Output of a DFT surrogate for materials that may not exist (not first-principles results):

We ran ML-HSE06 on Sr2AuF6 (131) (Cmce, #64) (from the bulk band edges) and found that its valence band maximum below the vacuum level is 7.50 eV.
We ran ML-r2SCAN+U and PBEsol+U on NiMnSiO4 (Pnma, #62) and found that its ε(0) is 9.0.
We ran an ML model of a dielectric-dependent hybrid + spin-orbit coupling on the β-AlGaO3/β-Al0.75In0.25GaO3 interface on β-Al0.75Ga1.25O3(010) (remark: this method failed a lab check) and found that its valence band step from the second layer to the first layer is -0.05 eV.
When CsAl2Si2Te3 (P21) is calculated with ML-r2SCAN+rVV10, the CBM effective mass is 0.61 m0.
We ran ML-r2SCAN with hybrid band edges on the interface between amorphous Sm0.7Ti0.3O1.65 and single-layer tungsten disulfide (remark: a learned potential made the glass; this method failed a lab check; 4f levels left out) and found that its conduction band step from the semiconductor to the insulator is 2.60 eV.
We ran ML-r²SCAN on a neutral missing Au atom in Au6ZnSb (C2/m, #12) (Au-rich) and found that its defect formation enthalpy ΔHf is 0.13 eV.
We ran ML-r²SCAN on Mn2NiOs6Pt3C (012) (Pmma, #51) and found that its surface energy is 2.57 J/m2.
When the scandium phosphate (100)–cobalt(0001) interface is calculated with ML-r2SCAN+rVV10 with HSE06 band edges, the electron Schottky barrier is 2.21 eV.
When K2LiNb6S12 (P-1) is calculated with ML-PBEsol, the bulk resistivity at room temperature is 198 micro-ohm cm.
When the interface between Ni2In3 and diamond(001) is calculated with ML-r2SCAN with HSE06 band edges (remark: this method failed a lab check), the electron Schottky barrier is 4.44 eV.
When amorphous Ge19As32S49 is calculated with an ML model of a learned potential, the mass per unit volume is 3.18 g cm⁻³.
We ran ML-r²SCAN on AlCu4BIrN (Pm-3m, #221) (remark: without LO-TO splitting) and found that its maximum zone-center phonon frequency (no LO-TO splitting) is 768 1/cm.